Estimates from a network trained on simulations for materials that may not exist (not first-principles results):

Calculations on MgSe2O6F2 (P-3) with ML-r2SCAN yield an electronic permittivity by r2SCAN of 2.40.
Calculations on Pb₃O₄ (red lead) (Pbam) with ML-r2SCAN yield an electronic permittivity of 5.90.
With ML-r2SCAN, we obtain for Cs₃BaBiZrTe₃ (P2₁/c) an electronic permittivity by r2SCAN of 4.70.
With ML-r2SCAN+U and HSE06, we obtain for Ba4FeNbO8 (Cmmm) an electronic permittivity of 4.33.
With ML-r2SCAN and r2SCAN+rVV10, we obtain for Ba₂CdTe₃ (Pnma) an electronic permittivity of 6.52.
Calculations on Th₂ZrO₆ (C2/c) with ML-HSE06 yield an electronic permittivity of 4.24.
Calculations on NaF (sodium fluoride) (P6₃/mmc) with ML-r2SCAN yield an electronic permittivity by r2SCAN of 1.86.
Calculations on Sr₃I₅N₃Cl₂ (P2/m) with ML-r2SCANh yield an electronic permittivity of 3.18.